{"compound": "nickel cobalt chromium oxide NiCoCrO4", "space_group": "P41", "method": "ML-r2SCAN+U", "elastic constant (C66) [GPa]": 77}
{"compound": "intermetallic TiAu4Cu5", "space_group": "P4/mmm", "method": "ML-r2SCAN", "elastic constant (C66) [GPa]": 50}
{"compound": "Ba4C3O10", "space_group": "I4/mmm", "method": "ML-r2SCAN", "elastic constant (C66) [GPa]": 39}
{"compound": "TiZn16", "space_group": "Cmcm", "method": "ML-r2SCAN", "elastic constant (C66) [GPa]": 37}